# ML estimates for possibly hypothetical materials

Calculations on Rb2PbO2 [P-1] with ML-r2SCAN yield an elastic modulus c11 of 39 GPa.

Calculations on Na2LiY2Np3O15 [R-3m] with ML-r2SCAN yield a mn* parallel to the (001) plane of 24.0 mₑ.

With ML-r²SCAN+rVV10, we obtain for SrLa3Cl2F6 [P63/mmc] (at 300 K) a heat-capacity-weighted anharmonic linewidth (% of frequency) of 2.36.

Calculations on Mo3U2V(PO4)6 [R3] with ML-r²SCAN+U yield a CB1–CB2 separation within the CBM spin channel of 0.03 eV.

Calculations on an As(Ge) center in Ge(SeO3)2 [P21/c] (in the growth environment that most promotes this defect) with ML-r²SCAN with HSE06 band edges (remark: further charges may be stable) yield a defect formation energy at the valence band maximum (q = +1) of -2.65 eV.

Calculations on Y6Ga3NiIr2Pt4 [C2/m] with ML-r2SCAN yield an energy width of the spin-wave spectrum of 137 meV.

Calculations on PO(NbO4) [I-43m] with ML-DD-r²SCANH with spin-orbit coupling yield a DD-r²SCANH direct–fundamental gap difference Eg,dir − Eg of 0.030 eV.

Calculations on Sr2Ca4Cu3Si6O21 [Cm] with ML-r²SCAN and HSE06 yield a peak electromechanical coupling k² of the shear thickness mode of 1.1 %.

Calculations on PrCo(CP)6 [P63/mmc] with ML-r2SCAN yield a vibrational free energy at 100 K of 83.1 meV atom⁻¹.

Calculations on Ba3Zr2Mg7 [R-3m] with ML-r2SCAN yield a negative of the ratio of the real to the imaginary part of the permittivity at 633 nm of 0.36.

Calculations on Ta6Nb5 [C2/m] with ML-r2SCAN yield a maximum plasma frequency of 7.39 eV.

With ML-r²SCAN+rVV10 with HSE06 band edges, we obtain for a Sb(Te) center in GaTe [C2/m] (remark: further charges may be stable) a (1-/0) acceptor level below the conduction band of 1.60 eV.